Estimated by a model fitted to DFT

Compound & Functional & Remark & Work of separation [J m-2] \\
\hline
orthorhombic PdSi(011)/cubic Pd(111) stack & ML-r2SCAN+rVV10 & - & 3.77 \\
cubic CaF₂(110)/monoclinic MgV₂O₆(101̄) stack & ML-r2SCAN+rVV10 & - & 0.67 \\
Al₂SiO₅(001)–Cu(001) interface & ML-r2SCAN+rVV10 & this method failed a lab check: a work of adhesion's change between two substrates & 0.83 \\
tetragonal TaP(101)/orthorhombic SrZnO₂(001) stack & ML-r2SCAN+rVV10 & this method failed a lab check: work of separation & 2.6 \\
Pm-3n Cr3Si(100) on Fm-3m Pt(111) & ML-r2SCAN+rVV10 & - & 4.9 \\
hexagonal AuSn(101̄1)/tetragonal SrNb₄O₆(001) stack & ML-r2SCAN+rVV10 & - & 1.21 \\
trigonal Co₂AlSi₂(011̄1)/cubic YSe(100) stack & ML-r2SCAN+rVV10 & - & 1.73 \\
rhombohedral As(0001)/cubic ZrRu(110) stack & ML-r2SCAN+rVV10 & - & 2.25 \\
Pm-3m YZn(100) on P-6m2 NbN(10-10) & ML-r2SCAN+rVV10 & - & 3.16 \\
Fm-3m Pt(100) on I4/mmm CsAuCl3(001) & ML-r2SCAN+rVV10 & this method failed a lab check: work of separation & 0.45 \\
orthorhombic ZrGe₂(010)/cubic Al(100) stack & ML-r2SCAN+rVV10 & - & 2.49 \\
W-ended W₂B(001)–Rh(001) interface & ML-r2SCAN+rVV10 & this method has passed no lab check, and failed one on pairs that react & 6.66 \\
cubic DyNiSb(100)/orthorhombic BeO₂H₂(001) stack & ML-r2SCAN+rVV10 & - & 1.02 \\
P-421c Pd4S(100) on P4bm Ba2TiSi2O8(100) & ML-r2SCAN+rVV10 & this method failed a lab check: work of separation & 0.94 \\
cubic ThTe(110)/W(110) [Im3̄m] stack & ML-r2SCAN+rVV10 & - & 2.96 \\
cubic ThO₂(110)/tetragonal Pb₂ZrTiO₆(100) [perovskite (110)] stack & ML-r2SCAN+rVV10 & - & 1.55 \\
MgTiO₃(0001)–V(110) interface & ML-r2SCAN+rVV10 & this method failed a lab check: a work of adhesion's change between two substrates & 2.13 \\
hexagonal Os(0001)/cubic Co₂FeAl(111) stack & ML-r2SCAN+rVV10 & - & 4.82 \\
orthorhombic Cu₃Al(021)/trigonal Ge₂As₂Te₅(0001) stack & ML-r2SCAN+rVV10 & this method failed a lab check: work of separation & 0.99 \\
Im-3m V(110) on Fd-3m ZrMo2(110) & ML-r2SCAN+rVV10 & - & 4.76 \\
cubic LaMg₃(110)/cubic SrN₂O₆(110) stack & ML-r2SCAN+rVV10 & this method failed a lab check: work of separation & 2.59 \\
hexagonal Sc₅Ge₃(101̄1)/rhombohedral TlBiTe₂(0001) stack & ML-r2SCAN+rVV10 & this method failed a lab check: work of separation & 1.18 \\
Im-3m Cr(100) on P21/c As2Se3(010) & ML-r2SCAN+rVV10 & this method failed a lab check: work of separation & 2.56 \\
tetragonal Sr₂Nb₅O₉(001)/tetragonal PbClF(001) stack & ML-r2SCAN+rVV10 & this method failed a lab check: work of separation & 1.01 \\